## OsGa$_{15}$Zn$_{3}$Al$_{23}$ (P$\bar{6}$2m, no. 189)
ML-GGA-PBEsol results
bulk modulus K: 80 GPa

## Ba3RhAg (P21/m), (10-2) surface
ML-RPBE results
specific surface energy: 0.22 J/m^2

## ZnInGaO$_{4}$ (indium gallium zinc oxide) (Cmcm, no. 63), indium antisite on the zinc site ($\mathrm{In_{Zn}}$)
ML-HSE06 hybrid DFT results
remark: further charges may be stable
(+/0) CTL above the VBM: 2.74 eV

## (001) Zn$_{3}$Ba$_{5}$O surface (P4/nmm, no. 129)
ML-GGA-PBEsol results
specific surface energy: 0.38 J/m^2

## ThTi$_{6}$C$_{4}$ (I4/mmm, no. 139)
ML-GGA-PBEsol results
ΔH$_{f}$: -0.63 eV atom⁻¹

## jarandolite CaB$_{3}$O$_{7}$H$_{3}$, oxygen vacancy ($\mathrm{V_{O}}$)
ML-HSE06 hybrid DFT results
remark: further charges may be stable
(+/0) CTL above the VBM: 3.45 eV

## PtUS4 (R-3m)
ML-r2SCAN+U results
m$_{h}$*: 2.79 m0

## GdSb$_{2}$O$_{4}$Cl (P4/mmm, no. 123)
ML-r2SCAN meta-GGA results
modulus of rigidity (G): 41.8 GPa